According to ML-r²SCAN, quasi-harmonic to first order, monoclinic Hg$_{14}$Ni$_5$Si$_2$Sr$_7$ [C2/m, monoclinic] has a r²SCAN orientation-averaged coefficient of linear thermal expansion at 300 K of 20 10⁻⁶/K.
At the ML-r²SCAN, quasi-harmonic to first order level, SrSc2O4 [Fd-3m] shows a r²SCAN orientation-averaged coefficient of linear thermal expansion at 300 K of 7 10⁻⁶/K.